Approximate values from a learned model for possibly hypothetical materials (not first-principles results):

We ran ML-r²SCAN on a neutral silicon monovacancy in Al4Si2SeS [I-4] (Si-rich) and found that its Δμ_tot is 0.0 Bohr magnetons.
We ran ML-r²SCAN on a neutral C vacancy in Zr2Be2C3 [R-3m] (C-rich) and found that its Δμ_tot is 0.0 Bohr magnetons.
We ran ML-r²SCAN on a neutral scandium monovacancy in YSGG (Y3Sc2Ga3O12) (Sc-rich) and found that its Δμ_tot is 1.0 Bohr magnetons.
When a neutral antimony monovacancy in Sb2HfO5 [Fddd] (Sb-rich) is calculated with ML-r²SCAN+U, the Δμ_tot is 1.0 Bohr magnetons.
We ran ML-r²SCAN on a neutral manganese monovacancy in MnPtS [P-62m] (Mn-rich) and found that its Δμ_tot is 4.6 Bohr magnetons.
We ran ML-r²SCAN on a neutral silver monovacancy in AgPF6 [P-1] (Ag-rich) and found that its Δμ_tot is 1.0 Bohr magnetons.
We ran ML-r²SCAN on a neutral boron monovacancy in TlAg12Ga5B6O24 [C2] (B-rich) and found that its Δμ_tot is 1.0 Bohr magnetons.
When a neutral Zr vacancy in AlZr2 [Fddd] (Zr-rich) is calculated with ML-r²SCAN, the Δμ_tot is 0.0 Bohr magnetons.
When a neutral Se vacancy in Y2OSe2 [P21/c] (Se-rich) is calculated with ML-r²SCAN, the Δμ_tot is 0.0 Bohr magnetons.
We ran ML-r²SCAN on a neutral Al vacancy in Al4Y6O15 [R3] (Al-rich) and found that its Δμ_tot is 1.0 Bohr magnetons.
When a neutral Ac vacancy in Ac4FeAl3O12 [Im-3m] (Ac-rich) is calculated with ML-r²SCAN, the Δμ_tot is 1.8 Bohr magnetons.
When a neutral C vacancy in Nb2Sn2C [R-3m] (C-rich) is calculated with ML-r²SCAN, the Δμ_tot is 0.0 Bohr magnetons.
We ran ML-r²SCAN on a neutral silicon monovacancy in CaSi2O5 [Cmce] (Si-rich) and found that its Δμ_tot is 0.0 Bohr magnetons.
We ran ML-r²SCAN+rVV10 on a neutral tin monovacancy in Si2SnSe4S2 [Fdd2] (Sn-rich) and found that its Δμ_tot is 0.0 Bohr magnetons.
When a neutral indium monovacancy in AcInO3 [P6_3cm] (In-rich) is calculated with ML-r²SCAN, the Δμ_tot is 1.0 Bohr magnetons.
When a neutral zinc monovacancy in LaScZnCu [F-43m] (Zn-rich) is calculated with ML-r²SCAN, the Δμ_tot is 0.0 Bohr magnetons.